Task: estimate the ML-r2SCAN result for hexagonal Laves phase HoMg2.
Answer: plasma energy ħω_p 3.28 eV